Machine-learning estimates, not calculations

Q: What does estimated HSE06 give for one Re atom in place of a host Hf atom and Si on the Hf sublattice side by side in polar orthorhombic HfO2 (remark: shallow levels aren't counted)?
A: The -5/-6 charge-state transition energy above the VBM is 5.76 eV.

Q: What does ML-predicted HSE06 give for a complex of gallium on the zinc site and germanium replacing a zinc atom in wurtzite ZnO (P63mc)?
A: The fixed-charge binding energy (q = +3) is -0.94 eV.